Machine-learning estimates, not calculations

1. baddeleyite-type HfO₂, substitutional N impurity at the O site adjacent to a substitutional Lu impurity at the Hf site: ML-predicted HSE06 (remark: shallow levels aren't counted) (2+/+) double donor level below the conduction band 4.16 eV